| formula | space group | theory | C66 [GPa] |
|---|---|---|---|
| orthorhombic ReCaO4Cl | Pmn2_1 | ML-r2SCAN | 13.7 |